Rough figures, taken from calculations and perturbed at random

## cuprite Cu2O, complex of chlorine on the oxygen site and a hydrogen atom at an interstitial site
approximate HSE06 results
location of ε(+1/0) above the valence band edge: 0.6 eV

## zinc-blende SiGe (space group F-43m), missing Ge atom paired with an extra, interstitial O atom, an ordered alloy
approximate HSE06 results
remark: the host may rearrange around v_Ge–O_i(-1); v_Ge–O_i can rearrange into a lower defect
0/-1 charge-state transition energy above the VBM: 0.85 eV